Surrogate-model predictions

1. β-Ga2O3, single Cl interstitial as a nearest neighbour of N on the O sublattice: estimated HSE06 fixed-charge binding energy (q = -1) 0.39 eV
2. HfZrO4 (space group Pc), interstitial Mn atoms in charge state +3, ordered ferroelectric: surrogate r2SCAN kinetic barrier to long-range diffusion 2.18 eV
3. α-Al2O3, first-neighbour pair formed by Ge at a site normally held by Al and the As_O substitutional defect: ML-HSE06 (remark: shallow levels aren't counted) (+3/+2) level measured from the valence band maximum 1.37 eV
4. CaF2 (space group Fm-3m), vanadium migration by the interstitial mechanism, fluorite-type, charge 0: estimated r²SCAN migration barrier 1.44 eV
5. zinc-blende InP, Ga at a P site paired with a Se atom occupying a P site: surrogate HSE06 (remark: shallow levels aren't counted) location of ε(0/-1) above the valence band edge 0.88 eV
6. monoclinic ZrO2 (space group P21/c), nearest-neighbor pair of zinc on the zirconium site and a zinc atom occupying a zirconium site: ML-estimated HSE06 complex binding energy for total charge -2 1.04 eV
7. Y3Al5O12, mobile interstitial C carrying total charge -2, garnet: ML-HSE06 migration barrier 1.62 eV
8. AlAs (space group F-43m), vanadium migration by the interstitial mechanism, zinc-blende, charge +1: surrogate HSE06 migration barrier 1.28 eV
9. diamond, Cl on C's site next to Sr on C's site: ML-estimated HSE06 (remark: shallow levels aren't counted) depth of the +1/0 level below the CBM 2.7 eV
10. monoclinic HfO2 (space group P21/c), O on the Hf site paired with W on the Hf site: estimated HSE06 (remark: shallow levels aren't counted) ε(-2/-3) − E_V 4.26 eV
11. A-La2O3, Ti on La's site next to a vacancy of O: ML-HSE06 binding energy (positive if they attract) (between neutral defects) 0.22 eV
12. h-BN, Sr at a site normally held by B immediately neighbouring P occupying one B site: ML-HSE06 defect-pair binding energy for P_B(0) + Sr_B(-1) → P_B–Sr_B(-1) 1.16 eV